Surrogate-model predictions

Crystal	Functional	Remark	Interfacial work of separation [J/m^2]
film of MoC(10-10) on ZnTe(110)	ML-r2SCAN+rVV10	this method failed a lab check: work of separation	1
Rh(111)/TiC(001) (rock salt type) stack	ML-r2SCAN+rVV10	this method has passed no lab check, and failed one on pairs that react	3.6
film of HfSe2(0001) on MgGeO3(11-1)	ML-r2SCAN+rVV10	-	0.3
film of Ag(100) on LaSF(001)	ML-r2SCAN+rVV10	this method failed a lab check: work of separation	0.9
film of Mg(10-10) on Ag3Sn(100)	ML-r2SCAN+rVV10	-	1.7
CuAu(101)/Ti2N(101) (anti-rutile type) stack	ML-r2SCAN+rVV10	this method has passed no lab check, and failed one on pairs that react	2.8
F-43m LiAlSi(110) on Fd-3m Ca2Ta2O7(110)	ML-r2SCAN+rVV10	-	0.7
film of PdAs2(110) on YGe(010)	ML-r2SCAN+rVV10	-	2.2
film of V(100) on Hf3AlN(021)	ML-r2SCAN+rVV10	-	4.1
film of PtSn(10-10) on TaSi2(0001)	ML-r2SCAN+rVV10	-	2.1
film of TbMg(110) on Pt(110)	ML-r2SCAN+rVV10	-	5
film of Au(100) on ZrCoBi(110)	ML-r2SCAN+rVV10	this method failed a lab check: work of separation	2.4